## AgMgMnF6 (C2/c)
ML-r2SCAN results
electron effective mass: 9.5 m_e

## CsRb2As7W2 (P-1, no. 2)
ML-r2SCAN, without spin-orbit coupling, over all directions results
electron effective mass: 1.35 m_e

## LaC2BrO6 (C2/c, no. 15)
ML-r2SCAN+rVV10 results
electron effective mass: 6.5 m_e

## MnDy2S4 (Fd-3m, no. 227)
ML-r2SCAN results
electron effective mass: 0.51 m_e

## hafnium pyroarsenate (F222, no. 22)
ML-r2SCAN results
electron effective mass: 0.55 m_e

## Ga7TlMg4Se14S2 (Pnn2, no. 34)
ML-r2SCAN+rVV10 results
electron effective mass: 0.236 m_e

## ZnFeC4N4 (P4_2/mcm, no. 132)
ML-r2SCAN results
electron effective mass: 3.9 m_e

## SnMgCu2Te4 (I-4, no. 82)
ML-r2SCAN+rVV10 results
electron effective mass: 0.223 m_e

## Zr2GeO6 (C2/c)
ML-r2SCAN results
electron effective mass: 2.18 m_e

## CuCdMg4As4O16 (P2_1, no. 4)
ML-r2SCAN results
electron effective mass: 21.2 m_e

## Mn2BaO4 (Pbcm, no. 57)
ML-r2SCAN+rVV10 results
electron effective mass: 3.4 m_e

## GaZnAgSe3 (Cm, no. 8)
ML-HSE06 with spin-orbit coupling where it matters, over all directions results
electron effective mass: 0.125 m_e

## YbAlAsO (P21/m)
ML-r2SCAN results
electron effective mass: 0.50 m_e

## CsNp3O9 (P-1)
ML-r2SCAN+U results
electron effective mass: 4.2 m_e

## LiCuMnCl4 (Imma)
ML-r2SCAN+U+rVV10 results
electron effective mass: 0.76 m_e

## lead bismuth oxybromide (I4mm, no. 107)
ML-r2SCAN results
electron effective mass: 0.32 m_e

## Zn2CdSrS4 (I-42m, no. 121)
ML-r2SCAN+rVV10 results
electron effective mass: 0.236 m_e

## CeSrNa2Te4 (P2/m, no. 10)
ML-r2SCAN+rVV10 results
electron effective mass: 30 m_e

## double perovskite MoZnBa2O6
ML-r2SCAN+U results
electron effective mass: 1.75 m_e

## Hg2RbKTe2Se (P-1, no. 2)
ML-r2SCAN+rVV10 results
electron effective mass: 0.263 m_e

## Al3BO6 (P-1, no. 2)
ML-r2SCAN results
electron effective mass: 0.46 m_e

## Al2Fr3H9 (Fmm2, no. 42)
ML-r2SCAN results
electron effective mass: 0.52 m_e

## CrAgBr4 (P2/m, no. 10)
ML-r2SCAN+U+rVV10 results
electron effective mass: 2.59 m_e

## C12H8ClSr3OS (P-1, no. 2)
ML-r2SCAN+rVV10 results
electron effective mass: 3.4 m_e

## K3LuV2O8 (P321)
ML-r2SCAN results
electron effective mass: 2.9 m_e

## OsAsS (Pbca)
ML-r2SCAN+rVV10 results
electron effective mass: 1.12 m_e

## NbTa2Sc3Yb6O18 (P-1, no. 2)
ML-r2SCAN+U results
electron effective mass: 2.08 m_e

## CoYbB5O10 (P2_1/c, no. 14)
ML-HSE06 results
electron effective mass: 30 m_e

## Ni(AuF6)F (Pnma)
ML-r2SCAN results
electron effective mass: 2.9 m_e

## AlCsSb (C2/m, no. 12)
ML-r2SCAN+rVV10 results
electron effective mass: 0.40 m_e

## AlGa3Po3BiS4 (R-3, no. 148)
ML-HSE06+SOC results
electron effective mass: 0.32 m_e

## TaZr6GdO16 (P1, no. 1)
ML-r2SCAN+rVV10 results
electron effective mass: 6.1 m_e